These calculated values have been blurred a little, so none is exact

alpha-alumina [R-3c], C–La defect pair (C_O–La_Al) by approximate HSE06 (remark: C_O–La_Al(-2) has rearranged away from the named sites) → (−/2−) double acceptor level below the conduction band 2.92 eV
monoclinic ZrO2 [P21/c], Cl on O's site next to Ta on Zr's site by approximate HSE06 → (4+/2+) transition level below the conduction band 4.8 eV
α-quartz silica [P3221], C–S defect pair (C_Si–S_O) by approximate HSE06 (remark: C_Si–S_O can rearrange into a lower defect) → (+/0) donor level below the conduction band 5.43 eV